Estimated by a model fitted to DFT

{"formula": "SeZn", "case": "Fe(i) migration, q=+1", "xc": "surrogate HSE06", "migration barrier [eV]": 0.37}